Estimates, from a fitted model

Rb2SiCl6 is known to have a room-temperature ML-estimated volume per atom V₀ of 27.5 Å³.

Na3GaSb2 is known to have a room-temperature ML-estimated volume per atom V₀ of 28.3 Å³.

HoCuB14 is known to have a room-temperature ML-estimated volume per atom V₀ of 7.93 Å³.

Ti5H3AgO3S is known to have a room-temperature ML-estimated volume per atom V₀ of 9.38 Å³.

Rb5GeAs3 (Pnma) is known to have a room-temperature ML-estimated volume per atom V₀ of 36.1 Å³.

BaAsAgO3 is known to have a room-temperature ML-estimated volume per atom V₀ of 17.80 Å³.

K2Zn3Se3H2O12F4 is known to have a room-temperature ML-estimated volume per atom V₀ of 13.03 Å³.

Cd0.8Ga0.2O is known to have a room-temperature ML-estimated volume per atom V₀ of 12.48 Å³.

Be2Fe2SiGeP6 is known to have a room-temperature ML-estimated volume per atom V₀ of 15.20 Å³.

GdAgBi2 is known to have a room-temperature ML-estimated volume per atom V₀ of 25.9 Å³.

K3Mg2Ge2As5 is known to have a room-temperature ML-estimated volume per atom V₀ of 27.1 Å³.

SrSiPb is known to have a room-temperature ML-estimated volume per atom V₀ of 28.7 Å³.